Surrogate-model predictions

With ML-predicted r²SCAN+rVV10, we obtain for tetragonal Nb4O5(100) grown on orthorhombic BaPd(010) a work of separation of 1.73 J m-2.
Calculations on hexagonal Tc(10-11) grown on orthorhombic Co2Si(100) with ML-predicted r²SCAN+rVV10 yield a work of separation of 5.07 J m-2.
With ML-predicted r²SCAN+rVV10, we obtain for cubic PtP2(100) grown on PbFCl-type NdSF(001) a work of separation of 1.21 J m-2.
With ML-predicted r²SCAN+rVV10, we obtain for hexagonal Nb2GaC(0001) grown on orthorhombic BiInO3(010) (remark: this method failed a lab check: work of separation) a work of separation of 3.64 J m-2.
Calculations on fcc Au(100) grown on rhombohedral RbHoSe2(10-14) with ML-predicted r²SCAN+rVV10 (remark: this method failed a lab check: work of separation) yield a work of separation of 0.95 J m-2.
With ML-predicted r²SCAN+rVV10, we obtain for cubic TbHg(111) grown on α-Ti2Se(010) a work of separation of 2.73 J m-2.
With ML-predicted r²SCAN+rVV10, we obtain for rhombohedral Ba2NF(0001) grown on cubic KZnF3(100) a work of separation of 0.91 J m-2.
Calculations on orthorhombic CoB(001) grown on rhombohedral NaErS2(10-14) with ML-predicted r²SCAN+rVV10 (remark: this method failed a lab check: work of separation) yield a work of separation of 1.27 J m-2.
Calculations on P-3m1 Ti2O(10-10) on P-3m1 SnS2(0001) with ML-predicted r²SCAN+rVV10 (remark: this method failed a lab check: work of separation) yield a work of separation of 4.44 J m-2.
Calculations on trigonal Ta2C(01-11) grown on hexagonal Tm(10-10) with ML-predicted r²SCAN+rVV10 yield a work of separation of 3.15 J m-2.
Calculations on tetragonal CdZnTe2(100) [zincblende (110)] grown on cubic LuNiSb(110) with ML-predicted r²SCAN+rVV10 yield a work of separation of 1.68 J m-2.
With ML-predicted r²SCAN+rVV10, we obtain for C15 LuIr2(100) grown on tetragonal FePt(100) a work of separation of 4.15 J m-2.